Machine-learning estimates, not calculations

formula & method & remark & W_sep [J/m2] \\
\hline
Fm-3m YSb(100) on R-3m SrZrN2(10-14) & ML-predicted r2SCAN+rVV10 & this method failed a lab check: work of separation & 0.8 \\
rhombohedral SnSb2Te4(0001) on top of rhombohedral Fe2O3(0001) & ML-predicted r2SCAN+rVV10 & - & 0.51 \\
tetragonal NbRu(110) on top of cubic TiCoSb(110) & ML-predicted r2SCAN+rVV10 & this method failed a lab check: work of separation & 3.92 \\
W5Si3-type V5Si3(100) on top of α-Tl(0001) & ML-predicted r2SCAN+rVV10 & - & 2.2 \\
Ir(001) on Mo-ended Mo3Si(110) (A15 structure) & ML-predicted r2SCAN+rVV10 & this method has passed no lab check, and failed one on pairs that react & 5.93 \\
CrB-type YSi(010)–Cu3Au(111) interface & ML-predicted r2SCAN+rVV10 & this method has passed no lab check, and failed one on pairs that react & 2.64 \\
orthorhombic SiSe2(010) on top of cubic SnF3(100) & ML-predicted r2SCAN+rVV10 & - & 0.31 \\
monoclinic Co2Al9(001) on top of TiAl3-type NbGa3(001) & ML-predicted r2SCAN+rVV10 & - & 3.62 \\
TiAl-ended antiperovskite-type Ti3AlN(001)–Ni(111) interface & ML-predicted r2SCAN+rVV10 & this method has passed no lab check, and failed one on pairs that react & 4.18 \\
Os(0001) on WC-ended W2C(110) (ζ-Fe2N structure) & ML-predicted r2SCAN+rVV10 & this method has passed no lab check, and failed one on pairs that react & 4.73 \\
hexagonal C(0001) on top of body-centered cubic V(100) & ML-predicted r2SCAN+rVV10 & - & 2 \\
rutile-type IrO2(100) on top of hexagonal Ti(0001) & ML-predicted r2SCAN+rVV10 & - & 7.53 \\